Values estimated by a neural network for possibly hypothetical materials (not first-principles results):

Ti2Tl6In2FeAu [P4mm] was studied in ML-r²SCAN, where its maximum spin moment within an atomic sphere equals 2.8 Bohr magnetons.
Fe2Sb2O5 [P-1] was studied in ML-r2SCAN+U, where its maximum spin moment within an atomic sphere equals 3.5 Bohr magnetons.
Ti12Mn3CuSn2Au9 [#123] was studied in ML-r²SCAN, where its maximum spin moment within an atomic sphere equals 3.5 Bohr magnetons.
Ra2FeF8 [#12] was studied in ML-r²SCAN, where its maximum spin moment within an atomic sphere equals 3.4 Bohr magnetons.
AlV12Cu2SnPd4 [#164] was studied in ML-r²SCAN, where its maximum spin moment within an atomic sphere equals 1.3 Bohr magnetons.
V5Re4 [#139] was studied in ML-r²SCAN, where its maximum spin moment within an atomic sphere equals 0.5 Bohr magnetons.
Within ML-r²SCAN, NiFe2AlC [C2/m] is found to have a maximum spin moment within an atomic sphere of 2.1 Bohr magnetons.
Within ML-r²SCAN, MnIrO4 [#65] is found to have a maximum spin moment within an atomic sphere of 2.9 Bohr magnetons.
Within ML-r²SCAN, Sr8Al5CuAgPd4 [#156] is found to have a maximum spin moment within an atomic sphere of 0.1 Bohr magnetons.
V3Fe2Pd2 [R-3m] was studied in ML-r²SCAN, where its maximum spin moment within an atomic sphere equals 2.6 Bohr magnetons.
PbMn2Br6 [#12] was studied in ML-r2SCAN+U+rVV10, where its maximum spin moment within an atomic sphere equals 4.6 Bohr magnetons.
MnNiSn [Pmn21] was studied in ML-r²SCAN, where its maximum spin moment within an atomic sphere equals 3.8 Bohr magnetons.
Within ML-r2SCAN+rVV10, Ni2SbTe3 [#11] is found to have a maximum spin moment within an atomic sphere of 0.4 Bohr magnetons.
Ti3VLi4 [#47] was studied in ML-r²SCAN, where its maximum spin moment within an atomic sphere equals 1.9 Bohr magnetons.
TiFeAuZn [#2] was studied in ML-r²SCAN, where its maximum spin moment within an atomic sphere equals 2.4 Bohr magnetons.
CeZn2Ge2 [#139] was studied in ML-r²SCAN, where its maximum spin moment within an atomic sphere equals 1.0 Bohr magnetons.
Within ML-r²SCAN, HfSc4In3SbRu3 [#99] is found to have a maximum spin moment within an atomic sphere of 0.2 Bohr magnetons.
YbCoO3 [#62] was studied in ML-r2SCAN+U, where its maximum spin moment within an atomic sphere equals 1.8 Bohr magnetons.
Within ML-r²SCAN, V2Mn4Si5 [#72] is found to have a maximum spin moment within an atomic sphere of 2.5 Bohr magnetons.
Within ML-r²SCAN, Mn2Pd7Au2 [Imm2] is found to have a maximum spin moment within an atomic sphere of 4.2 Bohr magnetons.
Within ML-r2SCAN+U, NaFeAs2O7 [#14] is found to have a maximum spin moment within an atomic sphere of 4.0 Bohr magnetons.
Within ML-r²SCAN, Eu2Zn2SnGeAs5 [#122] is found to have a maximum spin moment within an atomic sphere of 6.9 Bohr magnetons.
La4VGe7BiPt7 [#6] was studied in ML-r²SCAN, where its maximum spin moment within an atomic sphere equals 2.0 Bohr magnetons.
Fr3Ni2F7 [#139] was studied in ML-r2SCAN+U, where its maximum spin moment within an atomic sphere equals 1.8 Bohr magnetons.
Within ML-r2SCAN+U, Ca2CoRuO6 [#12] is found to have a maximum spin moment within an atomic sphere of 2.7 Bohr magnetons.
CaVO3 [#2] was studied in ML-r2SCAN+U, where its maximum spin moment within an atomic sphere equals 0.8 Bohr magnetons.
Ni2OsAl [P4/mmm] was studied in ML-r²SCAN, where its maximum spin moment within an atomic sphere equals 0.5 Bohr magnetons.
LiVTe3Se5 [#146] was studied in ML-r2SCAN+rVV10, where its maximum spin moment within an atomic sphere equals 1.7 Bohr magnetons.
HfCo3Mo2 [P-3m1] was studied in ML-r²SCAN, where its maximum spin moment within an atomic sphere equals 1.6 Bohr magnetons.
Sr2CoZnN [#123] was studied in ML-r²SCAN, where its maximum spin moment within an atomic sphere equals 1.3 Bohr magnetons.
Np2Au2Ge [#127] was studied in ML-r²SCAN, where its maximum spin moment within an atomic sphere equals 3.8 Bohr magnetons.
Sc4Co2Sn5 [#10] was studied in ML-r²SCAN, where its maximum spin moment within an atomic sphere equals 1.1 Bohr magnetons.